{"formula": "K3U2AlBiAs3", "sg": "No. 156", "xc": "ML-rev-vdW-DF2", "predicted energy band gap [eV]": 0.0}
{"formula": "InBi15O24", "sg": "No. 6", "xc": "ML-r2SCAN", "predicted energy band gap [eV]": 2.1}
{"formula": "Ag3IrCl3F10", "sg": "No. 216", "xc": "ML-r2SCAN", "predicted energy band gap [eV]": 0.0}
{"formula": "Pd3CuAg2", "sg": "No. 65", "xc": "ML-r2SCAN", "predicted energy band gap [eV]": 0.0}